# Neural-network predictions (not simulated directly)

According to ML-r2SCAN meta-GGA, OsSnO4 (I41md) has a static ε_r of 18.4.